# Surrogate-model predictions for real and hypothetical materials (not simulated directly)

Ag2HgCF2S2 (C2)
functional: ML-G0W0 with spin-orbit coupling
predicted energy band gap: 2.29 eV

Sr2ZnRuO5 (Cmc21)
functional: ML-hybrid DFT (HSE06)
predicted energy band gap: 2.02 eV

KInH2 (Cmcm)
functional: ML-DFT (r2SCAN)
electron band mass: 0.226 m_e

Fr$_2$Rb$_3$AtO$_6$ (C2/m)
functional: ML-r²SCANh
high-frequency dielectric constant: 3.16